Approximate values: calculated results with some random noise added.

For C incorporated on the O sublattice neighboring N incorporated on the O sublattice in bixbyite indium sesquioxide (remark: C_O–N_O(+5) may not be converged; the host may rearrange around C_O(+4)), the approximate HSE06 hybrid DFT complex binding energy (positive means attraction) for (C$_{\mathrm{O}}$-N$_{\mathrm{O}}$)[+5] formed from C$_{\mathrm{O}}$[+4] + N$_{\mathrm{O}}$[+1] is about 3.2 eV.
If approximate r²SCAN+rVV10 with HSE06 band edges is used for the niobium diarsenide (001)/antimony trisulfide (100) interface (remark: this method failed a lab check: a barrier's change between two metals on one substrate), the resulting Schottky barrier height for electrons is about 0.65 eV.
Here the charge-state transition level (0/−1) under the CBM for Sc on Al's site next to a vacancy of N in wurtzite AlN (P63mc) is given by approximate HSE06 hybrid DFT as 1.26 eV.
This section concerns the ScPd$_3$ (100)/copper cadmium tin sulfide (001) interface (remark: this method failed a lab check: a barrier's change between two metals on one substrate), whose Schottky barrier height for holes in approximate r²SCAN+rVV10 with HSE06 band edges is 1.3 eV.
Method: approximate HSE06 hybrid DFT; property: energy at the top of the highest solute-atom jump; structure: migration of the S$_{\mathrm{P}}$–V$_{\mathrm{P}}$ pair in zinc-blende gallium(III) phosphide (F-43m, 2+ charge state) (remark: The guest and the vacancy have formal charges of one sign, so they may repel, and be kept together only by the definition); value: 2.09 eV.
The approximate r2SCAN meta-GGA ΔE vs. main interface site (Ga site, GaAs atomic layer 1) for Fe in place of Ga or In at the interface of In0.25Ga0.75As on GaAs(001) (1.56×10¹⁴ per cm²) is 0.10 eV.
As for migration of the S$_{\mathrm{O}}$–V$_{\mathrm{O}}$ pair in θ-aluminium oxide (C2/m, 2+ charge state), the energy at the top of the highest solute-atom jump with approximate HSE06 hybrid DFT comes out at about 1.83 eV.
The predicted metastable charge-state transition level (−2/−3) under the CBM for La incorporated on the Hf sublattice neighboring Mg incorporated on the Hf sublattice in hafnium zirconate (HfZrO$_4$) (Pc, atomically ordered alloy), using approximate HSE06 hybrid DFT, is 4.1 eV.
Next is migration of the S$_{\mathrm{O}}$–V$_{\mathrm{O}}$ pair in polar orthorhombic hafnium dioxide (Pca2$_1$, neutral charge state) (remark: At the highest saddle the closed shell isn't the lowest electronic state), where approximate r2SCAN meta-GGA puts the E$_m$ along [1 0 0] at about 2.78 eV.
For the Schottky barrier height for holes for the 1L phosphorene/cobalt disilicide (111) interface (remark: the sheet didn't stay whole; this method failed a lab check: a barrier's change between two contacts, against spectra), the approximate r²SCAN+rVV10 with HSE06 band edges value is 0.97 eV.
In this work, the minimum energy found with respect to the nearest pair for charge -2 and defect–defect distance 4.18 Å for La on Zr's site next to N on O's site in HfZrO4 (Pc, an ordered alloy) at the approximate r2SCAN meta-GGA level is -0.21 eV.
For Hf incorporated on the In sublattice neighboring an O vacancy in indium gallium zinc oxide (InGaZnO$_4$) (P2/m, atomically ordered alloy), approximate r2SCAN meta-GGA gives the metastable charge-state transition level (+3/+2) referenced to the VBM as 1.28 eV.
